Compound	Method	Unrelaxed work of separation [J/m²]
monolayer PtS2 on Pt3Sn(111)	ML-r2SCAN+rVV10	1.21
HfN(100)–TiS$_{3}$ monolayer interface	ML-r2SCAN+rVV10	3.55